Estimates for ideal, clean interfaces

When trigonal magnesium antimonide (01-11)/stannite-type Cu2CdSnTe4(001) is calculated with surrogate r2SCAN+rVV10, the work of separation is 0.32 J/m².
We ran surrogate r2SCAN+rVV10 on I4/mmm HfH2(101) on I4/mmm Gd2BiO2(001) and found that its work of separation is 1.7 J/m².
We ran surrogate r2SCAN+rVV10 on Fm-3m Pt(110) on Pm-3m CuAu3(111) and found that its work of separation is 3.14 J/m².
When orthorhombic germanium selenide (100)/tetragonal tin monoxide (001) is calculated with surrogate r2SCAN+rVV10, the work of separation is 0.35 J/m².
We ran surrogate r2SCAN+rVV10 on Fm-3m Au(111) on Pm-3m Ba3SnO(111) and found that its work of separation is 2.08 J/m².
When I4/m Hf5Te4(110) on Im-3m W(110) is calculated with surrogate r2SCAN+rVV10, the work of separation is 2.5 J/m².
When A15 Nb3Au(111)/trigonal BaMg2P2(0001) is calculated with surrogate r2SCAN+rVV10 (remark: this method failed a lab check: work of separation), the work of separation is 2.52 J/m².
When orthorhombic hafnium monosilicide (210)/AlB2-type ThNi2(10-11) is calculated with surrogate r2SCAN+rVV10, the work of separation is 2.87 J/m².
When δ-TaNi3(100)/cubic lanthanum(100) is calculated with surrogate r2SCAN+rVV10, the work of separation is 3.2 J/m².
When face-centered cubic lead(100)/tetragonal ditungsten boride (211) is calculated with surrogate r2SCAN+rVV10, the work of separation is 2.14 J/m².
We ran surrogate r2SCAN+rVV10 on defect chalcopyrite zinc indium selenide (100)/orthorhombic perovskite barium titanate (100) and found that its work of separation is 0.31 J/m².
We ran surrogate r2SCAN+rVV10 on cubic Co2MnGa(110)/pyrochlore-type lanthanum zirconate (110) (remark: this method failed a lab check: work of separation) and found that its work of separation is 1.13 J/m².
We ran surrogate r2SCAN+rVV10 on orthorhombic CaAg(010)/cubic boron arsenide (110) (remark: this method failed a lab check: work of separation) and found that its work of separation is 1.5 J/m².
We ran surrogate r2SCAN+rVV10 on orthorhombic chromium monoboride (021)/B2 NdCd(111) and found that its work of separation is 3.47 J/m².
When γ-Ni(100)/body-centered cubic niobium(100) is calculated with surrogate r2SCAN+rVV10, the work of separation is 4.38 J/m².
When I4/mmm HfH2(101) on Fm-3m NiSi2(111) is calculated with surrogate r2SCAN+rVV10, the work of separation is 2.36 J/m².
When a film of lithium(110) on Sn-terminated zirconium tin carbide (0001) is calculated with surrogate r2SCAN+rVV10 (remark: this method has passed no lab check, and failed one on pairs that react), the work of separation is 2.29 J/m².
We ran surrogate r2SCAN+rVV10 on Ba(110) on La2SiO5(100) (X1 oxyorthosilicate structure) (remark: this method failed a lab check: a work of adhesion's change between two substrates) and found that its work of separation is 0.8 J/m².
We ran surrogate r2SCAN+rVV10 on orthorhombic titanium monosilicide (110)/silica(100) (I-42d) (remark: this method failed a lab check: work of separation) and found that its work of separation is 2.53 J/m².
When Pm-3n W(110) on Pm-3m HoTl(100) is calculated with surrogate r2SCAN+rVV10, the work of separation is 3.86 J/m².
When Pm-3m NiAl(110) on P63/mcm Zr5Si3(0001) is calculated with surrogate r2SCAN+rVV10, the work of separation is 2.98 J/m².
When hexagonal titanium(0001)/orthorhombic germanium difluoride (100) is calculated with surrogate r2SCAN+rVV10 (remark: this method failed a lab check: work of separation), the work of separation is 2.83 J/m².
When cubic LaZn(100)/hexagonal Ti2AlC(0001) is calculated with surrogate r2SCAN+rVV10, the work of separation is 3.35 J/m².
We ran surrogate r2SCAN+rVV10 on a film of CuZn(110) on lanthanum indate (100) (remark: this method failed a lab check: a work of adhesion's change between two substrates) and found that its work of separation is 1.23 J/m².